Rough figures, taken from calculations and perturbed at random.

Question: For a nearest-neighbor Al_La–V_O pair in hexagonal La2O3 (No. 164), what is the (+2/+1) defect level above the top of the valence band in approximate HSE06? Answer: about 3.47 eV.
Question: For AlxGa1−xAs (x = 0.8125)/AlAs1−xPx (x = 0.375) on a (110) GaAs substrate, what is the ΔEc (second layer relative to the first layer) in approximate HSE06+SOC? Answer: -0.24 eV.
According to approximate r2SCAN, the solute segregation energy at the strongest trapping site for Fe in hcp Co at 500 K equals -0.04 eV.
The approximate HSE06 (+1/0) defect level above the top of the valence band for a nearest-neighbor P_Si–Zn_Si pair in Si (remark: at or just beyond a band edge in HSE06) is about 0.1 eV.
